Estimated by a model fitted to DFT

compound & method & remark & result \\
\hline
I-4 Cu2ZnSnS4(100) on P21/m ZrSe3(001) & ML-estimated r²SCAN+rVV10 & - & work of separation (WoS) 0.19 J m⁻² \\
I4/mcm Ta$_{2}$Si(101)/R$\bar{3}$m NaHoS$_{2}$(10$\bar{1}$4) & ML-estimated r²SCAN+rVV10 & this method failed a lab check: work of separation & work of separation (WoS) 1.37 J m⁻² \\
Cccm SrGa2Te4(110) on F-43m BAs(111)B & ML-estimated r²SCAN+rVV10 & - & work of separation (WoS) 1.06 J m⁻² \\
I$\bar{4}$2d CuInS$_{2}$(110)/I$\bar{4}$2d CuAlSe$_{2}$(110) & ML-estimated r²SCAN+rVV10 & - & work of separation (WoS) 1.31 J m⁻² \\
P63/mmc Nb2AlC(0001) on R3m GeTe(11-20) & ML-estimated r²SCAN+rVV10 & this method failed a lab check: work of separation & work of separation (WoS) 2.98 J m⁻² \\
NiAl(110) on ZnWO4(010) (wolframite structure) & ML-estimated r²SCAN+rVV10 & this method failed a lab check: a work of adhesion's change between two substrates & interfacial cleavage energy 1.05 J m⁻² \\
Cd(0001)/WSi$_{2}$(110) & ML-estimated r²SCAN+rVV10 & this method has passed no lab check, and failed one on pairs that react & interfacial cleavage energy 1.54 J m⁻² \\
Au(111) on Ta-ended Ta2AlC(0001) (211 MAX structure) & ML-estimated r²SCAN+rVV10 & this method has passed no lab check, and failed one on pairs that react & interfacial cleavage energy 3.98 J m⁻² \\